crystalline Ni3Pt gate electrode on a-Al2O3 / ML-DFT-r2SCAN (remark: a learned potential made the glass; this method failed a lab check) / effective gate work function φm,eff: 5.0 eV
P63/mmc Mo2GaC(0001) on I4/mcm AgAuF4(112) / ML-r²SCAN+rVV10 (remark: this method failed a lab check) / interfacial work of separation: 4.1 J m⁻²
Ag6Zn8Fe (R-3) / ML-DFT-r2SCAN / predicted E_gap: 0.0 eV
Ag2MgGeO4 (Pc), (010) surface / ML-DFT-r2SCAN / ionization potential (IP): 5.6 eV
MnZnMg14O16 (Pmmm, no. 47) / ML-r²SCAN+U / shear modulus: 125 GPa
(10-12)-oriented TlFe2 surface (P63/mmc, no. 194) / ML-DFT-r2SCAN / WF: 4.0 eV
tetragonal molybdenum disilicide (001) contact on wurtz-kesterite Ag2ZnSiS4(010) / ML-r²SCAN+rVV10 with HSE06 band edges (remark: this method failed a lab check) / φBn: 1.2 eV
interface of LaxBi1−xAlO3 (x = 0.5) with silver tantalate on a (001) LaAlO3 substrate / an ML model of a dielectric-dependent hybrid + SOC (remark: this method failed a lab check) / valence band step from AgTaO3 to La0.5Bi0.5AlO3: -0.5 eV
Sr2IrZn (R3m), (11-20) surface / ML-r²SCAN+rVV10 / surface energy: 0.7 J m⁻²
VNa2KO2S2 (C2, no. 5) / ML-DFT-r2SCAN / CBM effective mass: 4 mₑ
film of NbGa3 on silicon(111), with interfacial Sb / ML-DFT-r2SCAN / energy per unit interface area: 1.1 J m⁻²
amorphous Ga56Al44 oxide / an ML model of a learned potential / mass density ρm: 3.7 g/cm^3
film of VRh3 on gallium nitride (000-1) / ML-r²SCAN with HSE06 band edges (remark: this method failed a lab check) / φBn: 1.1 eV
(102)-oriented SnBeAg2Te2S2 surface (Fmm2, no. 42) / ML-r²SCAN+rVV10 / surface energy: 0.4 J m⁻²
monolayer tin diselenide supported on CuZn(110) / ML-r²SCAN+rVV10 / unrelaxed work of separation W_sep: 3.8 J m⁻²
AlAs0.25P0.75/In0.625Al0.375P on GaAs(001) / ML-HSE06 + SOC (remark: this method failed a lab check) / conduction band step from AlAs0.25P0.75 to In0.625Al0.375P: 0.5 eV